glassy Si–Y–Ti–O (24.17 at.% Si, 10.16 at.% Y, 0.7 at.% Ti and 64.97 at.% O) by ML-HSE06 hybrid DFT (remark: a learned potential made the glass) -> estimated gap with tail states 5.33 eV
glassy Al–Ti–Si–O (29 at.% Al, 6.5 at.% Ti, 2.7 at.% Si and 61.8 at.% O) by ML-r2SCAN meta-GGA (remark: a learned potential made the glass) -> estimated gap with tail states 3.18 eV
glassy Sc–Ta–O (35.1 at.% Sc, 3.5 at.% Ta and 61.4 at.% O) by ML-r2SCAN meta-GGA (remark: a learned potential made the glass) -> estimated gap with tail states 3.89 eV
amorphous As73Ta27 oxide by ML-HSE06 hybrid DFT (remark: a learned potential made the glass) -> estimated gap with tail states 4.48 eV
glassy Si–Mg–O (31.7 at.% Si, 2.4 at.% Mg and 65.9 at.% O) by ML-HSE06 hybrid DFT (remark: a learned potential made the glass) -> estimated gap with tail states 6.00 eV
glassy GeTeS (atomic ratio Ge:Te:S = 30:55:15) by ML-r2SCAN+D3 (remark: a learned potential made the glass) -> estimated gap without tail states 1.05 eV
glassy GaSbTe (atomic ratio Ga:Sb:Te = 32:17:51) by ML-HSE06 hybrid DFT (remark: a learned potential made the glass) -> estimated gap without tail states 1.59 eV
amorphous Si58Mg37Al5 oxide by ML-r2SCAN meta-GGA (remark: a learned potential made the glass) -> estimated gap with tail states 4.34 eV
glassy Te–Sr–Y–O–N (24 at.% Te, 13.9 at.% Sr, 4.2 at.% Y, 37 at.% O and 20.8 at.% N) by ML-r2SCAN meta-GGA (remark: a learned potential made the glass) -> estimated gap with tail states 2.12 eV
glassy GaGeSiTe (atomic ratio Ga:Ge:Si:Te = 15:31:17:37) by ML-r2SCAN+D3 (remark: a learned potential made the glass) -> estimated gap without tail states 1.21 eV
glassy Sc–Al–Si–O (16.1 at.% Sc, 13.8 at.% Al, 8.4 at.% Si and 61.7 at.% O) by ML-r2SCAN meta-GGA (remark: a learned potential made the glass) -> estimated gap with tail states 4.22 eV
glassy Ta–Si–O (22 at.% Ta, 7.7 at.% Si and 70.3 at.% O) by ML-HSE06 hybrid DFT (remark: a learned potential made the glass) -> estimated gap with tail states 4.79 eV
glassy SiAsSbSe (atomic ratio Si:As:Sb:Se = 10:21:12:57) by ML-HSE06 hybrid DFT (remark: a learned potential made the glass) -> estimated gap without tail states 2.29 eV
amorphous Ge27Se31Te42 by ML-HSE06 hybrid DFT (remark: a learned potential made the glass) -> estimated gap without tail states 1.58 eV
glassy Sr–Si–Sc–O (20.3 at.% Sr, 17.4 at.% Si, 2.8 at.% Sc and 59.4 at.% O) by ML-r2SCAN meta-GGA (remark: a learned potential made the glass) -> estimated gap with tail states 4.22 eV
glassy Si–Ti–O–N (20.6 at.% Si, 14.3 at.% Ti, 55.3 at.% O and 9.8 at.% N) by ML-HSE06 hybrid DFT (remark: a learned potential made the glass) -> estimated gap with tail states 3.37 eV
glassy Si–Ta–Sc–O–N (32 at.% Si, 2.1 at.% Ta, 1.1 at.% Sc, 52.5 at.% O and 12.3 at.% N) by ML-r2SCAN meta-GGA (remark: a learned potential made the glass) -> estimated gap with tail states 3.05 eV
glassy Al–Ta–Si–Sr–O (14.2 at.% Al, 14.2 at.% Ta, 4.1 at.% Si, 1.4 at.% Sr and 66.2 at.% O) by ML-r2SCAN meta-GGA (remark: a learned potential made the glass) -> estimated gap with tail states 3.82 eV
glassy GaSiSbS (atomic ratio Ga:Si:Sb:S = 26:25:27:22) by ML-HSE06 hybrid DFT (remark: a learned potential made the glass) -> estimated gap without tail states 1.71 eV
glassy GeAsTe (atomic ratio Ge:As:Te = 14:26:60) by ML-HSE06 hybrid DFT (remark: a learned potential made the glass) -> estimated gap without tail states 1.35 eV
glassy AsSe (atomic ratio As:Se = 7:93) by ML-r2SCAN+D3 (remark: a learned potential made the glass) -> estimated gap without tail states 1.64 eV
glassy GeSiTe (atomic ratio Ge:Si:Te = 27:23:50) by ML-r2SCAN+D3 (remark: a learned potential made the glass) -> estimated gap without tail states 1.13 eV
glassy Mg–Si–La–O (27 at.% Mg, 12.4 at.% Si, 3.4 at.% La and 57.1 at.% O) by ML-r2SCAN meta-GGA (remark: a learned potential made the glass) -> estimated gap with tail states 4.08 eV
glassy Al–Si–La–O–N (18.9 at.% Al, 14.3 at.% Si, 4.5 at.% La, 59.1 at.% O and 3.1 at.% N) by ML-HSE06 hybrid DFT (remark: a learned potential made the glass) -> estimated gap with tail states 4.96 eV